Machine-learning estimates, not calculations

At the ML-estimated HSE06 level, substitutional Hf on the Cd site next to a single Te vacancy in zinc-blende CdTe shows a binding energy (positive if they attract) (Hf_Cd(0) + v_Te(0) → Hf_Cd–v_Te(0)) of 0.56 eV.